Estimated by a model fitted to DFT

{"compound": "3C-carborundum", "system": "germanium replacing silicon paired with chromium at an interstitial site", "method": "ML-estimated hybrid DFT (HSE06)", "remark": "shallow levels aren't counted", "(2+/3+) thermodynamic transition level below the conduction band edge [eV]": 2.05}